GaIn₂YS₆ in P2₁/m, antisite In on the Y sublattice / ML-DFT-HSE06 (remark: further charges may be stable) / (−/0) acceptor level above the valence band 2.41 eV
InRh₅Mg₂Si₂ in P4/mbm / ML-DFT-PBEsol / heat of formation -0.69 eV atom⁻¹